AlP/AlAs1−xPx (x = 0.5) heterojunction (substrate: GaAs(001)) by ML-HSE06 + SOC (remark: this method failed a lab check) → hole barrier from the first layer into the second -0.2 eV